Estimates for ideal, clean interfaces

Within ML-predicted r2SCAN+rVV10, P63/mmc Ti2GaN(0001) on Pm-3n W(110) is found to have a work of separation (WoS) of 5.29 J/m^2.

Within ML-predicted r2SCAN+rVV10, P63/mmc Ti(10-10) on R-3m Bi2GeTe4(0001) (remark: this method failed a lab check: work of separation) is found to have a work of separation (WoS) of 2.35 J/m^2.

Within ML-predicted r2SCAN+rVV10, CuAu(101) in contact with TiAl-terminated Ti₃AlC(111) (remark: this method has passed no lab check, and failed one on pairs that react) is found to have an interfacial cleavage energy of 3.61 J/m^2.

Within ML-predicted r2SCAN+rVV10, a PrHg(110) (Pm3̄m)/LaAlO₃(101̄4) (R3̄c) junction (remark: this method failed a lab check: work of separation) is found to have a work of separation (WoS) of 1.68 J/m^2.

Within ML-predicted r2SCAN+rVV10, a Cu(100) (Fm3̄m)/Zr₂Ni(101) (I4/mcm) junction is found to have a work of separation (WoS) of 3.39 J/m^2.

Within ML-predicted r2SCAN+rVV10, a Ti₃AlC(100) (Pm3̄m)/TiSi₂(001) (Cmcm) junction is found to have a work of separation (WoS) of 2.99 J/m^2.

Within ML-predicted r2SCAN+rVV10, a Sr(0001) (P6₃/mmc)/LaZn(110) (Pm3̄m) junction is found to have a work of separation (WoS) of 1.1 J/m^2.

Within ML-predicted r2SCAN+rVV10, a Pt₃Si(111̄) (C2/m)/PrCd(110) (Pm3̄m) junction is found to have a work of separation (WoS) of 3.28 J/m^2.

a Ti₂O₃(112̄0) (R3̄c)/Sn(110) (I4₁/amd) junction was studied in ML-predicted r2SCAN+rVV10, where its work of separation (WoS) equals 0.84 J/m^2.

Within ML-predicted r2SCAN+rVV10, a ScS(100) (Fm3̄m)/MgPd(111) (Pm3̄m) junction is found to have a work of separation (WoS) of 1.84 J/m^2.

Within ML-predicted r2SCAN+rVV10, Pnma YAlO3(100) on Pca21 HfO2(110) is found to have a work of separation (WoS) of 2.85 J/m^2.

a Mo₃B₂(110) (P4/mbm)/ScSb(100) (Fm3̄m) junction was studied in ML-predicted r2SCAN+rVV10, where its work of separation (WoS) equals 2.64 J/m^2.

Within ML-predicted r2SCAN+rVV10, a Hf(0001) (P6₃/mmc)/SrMg₂As₂(0001) (P3̄m1) junction (remark: this method failed a lab check: work of separation) is found to have a work of separation (WoS) of 1.55 J/m^2.

a Ta₅B₆(010) (Cmmm)/PbTiO₃(110) (Pm3̄m) junction was studied in ML-predicted r2SCAN+rVV10 (remark: this method failed a lab check: work of separation), where its work of separation (WoS) equals 2.07 J/m^2.

an YAg(110) (Pm3̄m)/V₃Sb(110) (Pm3̄n) junction was studied in ML-predicted r2SCAN+rVV10, where its work of separation (WoS) equals 3.26 J/m^2.

Within ML-predicted r2SCAN+rVV10, I4/mmm TiGa3(101) on P21/c MoO2(100) is found to have a work of separation (WoS) of 2.32 J/m^2.